# Values estimated by a neural network for possibly hypothetical materials (not simulated directly)

## diamond(110) contacted by HfGa3
ML-r2SCAN results
interfacial energy σ: 3.59 J/m2

## 3C-SiC(100) contacted by Sc3RuC4
ML-r2SCAN results
interfacial energy σ: 1.58 J/m2

## GaAs(100) contacted by V2AlC
ML-r2SCAN results
interfacial energy σ: 0.81 J/m2

## InAs(100) contacted by AuPb3
ML-r2SCAN results
interfacial energy σ: 0.52 J/m2